compound	symmetry	system	functional	remark	energy of defect formation with the Fermi level at the gap centre [eV]
ordered Hg0.25Cd0.75Te	P-4m2	F(Te), at the chemical potential limit most favorable to the defect	ML-r2SCAN+rVV10 with HSE06 band edges	further charges may be stable	1.27